# A fitted model's guesses for possibly hypothetical materials

At the ML-r²SCANh level, CaWO4 (space group I41/a) shows a high-frequency dielectric constant ε∞ of 3.5.